Surrogate-model predictions

Si₃N₄(101̄0) [P6₃/m] with a Zr₅Si₃(101̄0) [P6₃/mcm] overlayer by ML-r²SCAN+rVV10 (remark: this method failed a lab check: work of separation) → work of separation 4.05 J/m²